Machine-learning estimates for materials that may not exist:

ordered ScGa₀.₈Al₀.₂ [P4/mmm, #123]; ML-r²SCAN; plasma energy 3.44 eV
La₈PTe₃S₃ [C2/m, #12]; ML-r²SCAN; plasma energy 2.15 eV
Pd₅PtGa₂ [Pbam, #55]; ML-r²SCAN; plasma energy 4.12 eV
Pd₃Au₈ [C2/m, #12]; ML-r²SCAN; plasma energy 6.41 eV
Sc₂MgZrRh₄ [Pm, #6]; ML-r²SCAN; plasma energy 3.53 eV
Sc₆Zn₂SiTe₃P₆ [I4mm, #107]; ML-r²SCAN; plasma energy 2.85 eV
Sc₂Co₄GaGe₃ [P4̄m2, #115]; ML-r²SCAN; plasma energy 2.69 eV
Sr₄Sb₂N₂S [C2/m, #12]; ML-r²SCAN+rVV10; plasma energy 1.16 eV
ScNb₂Co₃Rh₄Au₃ [F4̄3m, #216]; ML-r²SCAN; plasma energy 2.61 eV
NbNiP [P2₁/m, #11]; ML-r²SCAN; plasma energy 2.45 eV
ScMgZrAg [P4mm, #99]; ML-r²SCAN; plasma energy 3.65 eV
Ag₁₂Zn₂P₇ [P6̄m2, #187]; ML-r²SCAN; plasma energy 2.99 eV
Ag₃Ga₂Al₄ [P1̄, #2]; ML-r²SCAN; plasma energy 7.32 eV
Ti6VAl5 [P2/m]; ML-r²SCAN; plasma energy 1.71 eV
Ag₂Au₉Zn [P4/mmm, #123]; ML-r²SCAN; plasma energy 7.61 eV
Ru5RhZn6 [Cmmm]; ML-r²SCAN; plasma energy 4.89 eV
Al2Sb7Te3S6 [R32]; ML-r²SCAN+rVV10; plasma energy 1.54 eV
Ca2Pd4Sb3 [I-4m2]; ML-r²SCAN; plasma energy 3.50 eV
Ti₂Cu₄Au₅ [Fmmm, #69]; ML-r²SCAN; plasma energy 3.00 eV
CaTe₃ [Cmcm, #63]; ML-r²SCAN+rVV10, from the Fermi surface; average plasma frequency ωp 6.47 eV
Nb₂CoSn [P4/mmm, #123]; ML-r²SCAN; plasma energy 3.43 eV
Sr2Au7Bi [P-4m2]; ML-r²SCAN; plasma energy 3.94 eV
La₄PtS₇ [I4̄2m, #121]; ML-r²SCAN; plasma energy 2.48 eV
La₃Cu₃Ni₅Pt₁₁W₂ [P1̄, #2]; ML-r²SCAN; plasma energy 2.41 eV